Predictions of a model fitted to DFT for possibly hypothetical materials (not first-principles results):

Crystal; Space group; Case; Theory; Remark; Result
YF3 (yttrium trifluoride); Pnma; Zr atom occupying an Y lattice site (Zr_Y), growth conditions giving the lowest defect formation energy; ML-r²SCAN with HSE06 band edges; further charges may be stable; defect formation energy E^f for a mid-gap Fermi level -1.3 eV
Ni4Cr6O9F13; P-4m2; -; ML-r²SCAN+rVV10; -; heat of formation -2.4 eV atom⁻¹
Sc6NiN4; I4/mmm; (110) surface; ML-DFT-r2SCAN; -; surface energy σ 1.3 J/m2
La4Si6NiP2O25; P2_1/c; -; ML-HSE06 with spin-orbit coupling where it matters, over all directions; -; conduction-band effective mass 15 m_0
Pnma La2TiO5(001) on Fm-3m SrS(100); -; -; ML-r²SCAN+rVV10 with HSE06 band edges; -; valence-band offset (film minus the substrate) -1.4 eV
CdZn2Se3; Cc; V_Cd migration, ion charge: 2, path: the easiest; ML-HSE06 on a learned potential's paths; -; migration energy barrier 1.0 eV
Sc2Pt contact on Cd2SeTe (110); -; -; ML-DFT-r2SCAN; -; interfacial energy -0.6 J/m2
La2Ca2Rb2Cs4SbI13; Iba2; -; ML-r²SCAN+rVV10; -; effective hole mass 1.7 m_0